According to ML-r2SCAN, a neutral vacancy in silicon (P-42_1m, no. 113) (silicon-rich environment) has a formation energy without structural relaxation of 3.68 eV.

According to ML-r2SCAN, ordered ZnSe0.5Te0.5 (Amm2, no. 38) has a largest shear piezoelectric modulus d of 1.05 pC/N.